Rough figures, taken from calculations and perturbed at random

Within approximate HSE06, C on O's site next to Si on In's site in cubic In2O3 (remark: C_O–Si_In(+5) has rearranged away from the named sites; C_O–Si_In(+5) may not be converged; C_O(+6) may not be converged) is found to have a Fermi-level-dependent binding energy at mid-gap of 0.92 eV.
Within approximate HSE06, Li substituting for Zn in crystalline InGaZnO4, with Ga and Zn ordered in rows is found to have a transition level above valence band (0/-1) of 0.31 eV.
Within approximate HSE06, a nearest-neighbor pair of Ta on the Hf site and Al substituting for Zr in Hf0.5Zr0.5O2 in hafnia's polar orthorhombic form, with Hf and Zr in alternate (001) planes is found to have a neutral binding energy of 3.96 eV.
Ba on Hf's site next to Sr on Hf's site in monoclinic HfO2 (P21/c) was studied in approximate HSE06 (remark: the host may rearrange around Ba_Hf–Sr_Hf(0); the host may rearrange around Ba_Hf(0); the host may rearrange around Sr_Hf(0)), where its fixed-charge binding energy (q = 0) equals 2 eV.
Within approximate HSE06, beryllium replacing a silicon atom next to beryllium on the silicon site in 4H-SiC (remark: Be_Si–Be_Si(-4) may not be converged; Be_Si–Be_Si can rearrange into a lower defect) is found to have a -3/-4 thermodynamic level (from VBM) of 2.25 eV.
Mg on Al's site next to N on O's site in θ-Al2O3 was studied in approximate HSE06, where its binding energy for Mg_Al(-1) + N_O(+1) → Mg_Al–N_O(0) equals -0.13 eV.
Within approximate HSE06, Ti at a Ga site paired with Zn replacing a Ga atom in beta-Ga2O3 is found to have a binding energy evaluated at the host's own trapped hole's level of -0.2 eV.
Within approximate HSE06, Ga at a site normally held by As adjacent to a single Mg atom replacing Ga in zinc-blende GaAs is found to have a binding energy in the neutral charge state of 0.65 eV.
The O_N substitutional defect and O at a site normally held by N on neighbouring sites in wurtzite GaN was studied in approximate HSE06, where its binding energy (positive if they attract) (O_N(+1) + O_N(+1) → O_N–O_N(+2)) equals -0.61 eV.
Within approximate HSE06, C substituting for Ge adjacent to substitutional N on the Ge site in germanium is found to have a ε(-2/-3) referenced to the valence band edge of 0.25 eV.
An O_i interstitial in m-ZrO2 was studied in approximate HSE06, where its transition level above valence band (0/-2) equals 2.45 eV.
The Al_Si-Zr_Si pair in α-quartz SiO2 was studied in approximate HSE06, where its pair binding energy (Al_Si(0) + Zr_Si(0) → Al_Si–Zr_Si(0)) equals 0.16 eV.
As on Si's site next to interstitial Si in silicon was studied in approximate HSE06 (remark: As_Si–Si_i(0) has rearranged away from the named sites; As_Si–Si_i(-1) has rearranged away from the named sites), where its ε(0/-1) referenced to the valence band edge equals 0.68 eV.